| compound | space group | system | method | result |
|---|---|---|---|---|
| rhombohedral Sr₂Si₇O₁₆ | R3̄ | - | ML-DFT (r2SCAN) | Poisson ratio 0.258 |
| Au3Zr3S8 | R-3m | - | ML-DFT (r2SCAN) | interband ε2 (5 eV) 7.11 |
| rhombohedral ZnNiSr₂ | R3m | - | ML-r²SCAN+rVV10 | highest plasma frequency 3.99 eV |
| trigonal GaGeSe₃ | P3̄1m | T = 300 K | ML-r²SCAN+rVV10 | frequency below which heat is carried (90%) 86 cm-1 |